Rough figures, taken from calculations and perturbed at random

* monoclinic zirconia (P2$_1$/c), V$_{\mathrm{O}}$-Mg$_{\mathrm{Zr}}$ complex: approximate HSE06 (0/-1) defect level above the top of the valence band 4.28 eV
* monoclinic IGZO (P2/m), F$_{\mathrm{i}}$-Mg$_{\mathrm{Zn}}$ complex, modeled as an ordered alloy: approximate HSE06 (remark: Mg_Zn–F_i can rearrange into a lower defect; F_i can rearrange into a lower defect) binding energy for (Mg$_{\mathrm{Zn}}$-F$_{\mathrm{i}}$)′ from Mg$_{\mathrm{Zn}}^{×}$ + F$_{\mathrm{i}}$′ (isolated defects minus complex) 0.29 eV
* 4H-silicon carbide, Mg$_{\mathrm{Si}}$-B$_{\mathrm{C}}$ complex: approximate HSE06 (remark: B_C–Mg_Si can rearrange into a lower defect) (-1/-2) defect level above the top of the valence band 2.01 eV
* corundum (alumina), Ga$_{\mathrm{Al}}$-C$_{\mathrm{Al}}$ complex: approximate HSE06 binding energy for Fermi level in the middle of the gap (isolated defects minus complex) 0.09 eV